Rough figures, taken from calculations and perturbed at random.

For interfacial As-site P in the In0.5Al0.5As/In0.5Ga0.5As(001) heterostructure (0.72·10¹⁴ at./cm²), we find the approximate r2SCAN dopant energy at the interface relative to that in bulk In0.5Ga0.5As to be about 0.0 eV.
In approximate HSE06, the pairing energy for neutral pair from neutral constituents (positive if bound) associated with the boron–phosphorus complex (B_{Si}–P_{Si}) in sinoite (disilicon dinitride oxide) is 5.2 eV.
In the case of La-doped hcp-Co at 500 K, the free energy of grain boundary segregation from approximate r2SCAN is -1.06 eV.
Approximate PBE0 predicts the transition level ε(3+/5+) measured from the VBM for the nitrogen–tantalum complex (N_{O}–Ta_{Hf}) in monoclinic hafnium dioxide (remark: the host may rearrange around N_O–Ta_Hf(+5)) to be about 1.7 eV.
The upper limit of the migration energy for three-dimensional diffusion for Sc migration by the vacancy mechanism in ZrO2 (P21/c, monoclinic, on Zr's site, paired with a vacancy of Zr, charge -5) (remark: The guest and the vacancy have formal charges of one sign, so they may repel, and be kept together only by the definition), according to approximate r2SCAN, is 3.49 eV.
Entry for As migration by the interstitial mechanism in BN (F-43m, zinc-blende, charge +5) (remark: In r2SCAN a form with the displaced host atom further from the guest, or the host further rearranged, lies up to 1.0 eV below the lowest compact form): approximate HSE06 migration barrier for 3D percolation = about 7.48 eV.
Result for GaP on Si(001) with Tl incorporated on Si sites at the interface (1.69·10¹⁴ at./cm²), approximate r2SCAN level, energy at the substitutional site in the third Si atomic layer relative to the main interface site: 0.6 eV.
With exchange and correlation described by approximate HSE06, the metastable transition level ε(1-/0) measured from the VBM for the vacancy–hydrogen complex (V_{Ti}–H_{i}) in antiferrodistortive strontium titanium oxide (remark: sensitive to the host's soft mode; the perfect host can distort, which the reference lacks; the host may rearrange around v_Ti–H_i(0)) is about 1.5 eV.
The table lists the approximate HSE06 + spin-orbit coupling ΔE_v (ZnS0.1875Se0.8125 relative to MgS0.9375Te0.0625) for ZnS0.1875Se0.8125/MgS0.9375Te0.0625 on GaAs(001) as 0.80 eV.
The value we adopt for the approximate HSE06 transition level ε(1-/1+) measured from the VBM of interstitial H in α-Al2O3 (R-3c) is about 5.5 eV.
